crystal	space group	method	room-temperature resistivity [uOhm cm]
rhombohedral MgGaN$_2$	R$\bar{3}$m	ML-PBEsol + spin-orbit coupling	38.0